Machine-learning estimates, not calculations

According to estimated HSE06, Sc on C's site next to Sc on Si's site in 4H-SiC has a binding energy (positive if they attract) (Fermi level at the conduction band's bottom) of -0.32 eV.